Machine-learning estimates, not calculations

estimated HSE06 gives bismuth migration by the interstitial mechanism in ZrO2 in P42/nmc (tetragonal, charge +1) a kinetic barrier to long-range diffusion of 1.37 eV.
surrogate HSE06 predicts that the H interstitial and the Se_O substitutional defect on neighbouring sites in α-Al2O3 (remark: shallow levels aren't counted) has a ε(+1/-1) referenced to the valence band edge of 5.65 eV.
ML-HSE06 gives S on As's site next to interstitial Ga in zinc-blende GaAs a binding energy (positive if they attract) (S_As(+1) + Ga_i(+1) → S_As–Ga_i(+2)) of -0.04 eV.
ML-estimated HSE06 predicts that tungsten substituting for lanthanum beside chlorine on the oxygen site in hexagonal La2O3 has a binding energy of the complex formed via Cl_O(+1) + W_La(+1) → Cl_O–W_La(+2) of 0.48 eV.
ML-HSE06 gives Br on O's site next to Cl on O's site in hafnon, HfSiO4 a binding energy (positive if they attract) (between neutral defects) of 2.05 eV.
estimated r2SCAN gives Pt interstitial carrying total charge +1 in BN (zinc-blende) an energy barrier for diffusion (excluding formation) of 1.27 eV.
ML-estimated HSE06 gives vacancy-assisted Mn on Mg sites (with V_Mg) with charge -1 in MgO in Fm-3m (rock-salt) an activation energy for migration of 2.31 eV.
estimated HSE06 gives interstitial sodium beside a vacancy on the indium site in zinc-blende InP an energy gain upon v_In(-3) + Na_i(+1) → v_In–Na_i(-2) of 1.56 eV.
estimated HSE06 gives a Zn atom occupying a Ge site next to interstitial F in zinc-blende SiGe in F-43m (an ordered alloy) a fixed-charge binding energy (q = -1) of 1.08 eV.
surrogate r2SCAN gives migration of interstitial W in HfO2 in P21/c (monoclinic, charge +4) a hopping barrier for long-range diffusion of 2.69 eV.
surrogate HSE06 predicts that Si(Cd) diffusing via V(Cd) with charge 0 in zinc-blende CdTe has a migration barrier of 2.08 eV.
ML-HSE06 gives a nearest-neighbor pair of Zn on the C site and B substituting for C in 4H-SiC in P63mc (remark: shallow levels aren't counted) a transition level below conduction band (+1/0) of 2.32 eV.